Estimates, from a fitted model

# ML-estimated band gap energy [eV]; ML-estimated melting temperature T_m [kelvin]; ML-estimated volume per atom [Å³]
Ca2HfWO6 1.27 2311 12.34
Cu1.7Ag0.3ZnSnS4 (space group I-4) 1.48 1244 20.4
ClH2In2P 2.33 521 20.6
Bi3GaSn2Se8 0.67 930 27.3
Rb2Na4Co1.75Mg0.25O5 1.71 1128 16.58
Pr2Ni3B4Te12 0.44 1168 24.4
Lu4Gd3Sr6In3S21 2.65 1663 23.6
Ba4Ga1.8Cr0.2O7 2.84 1822 17.43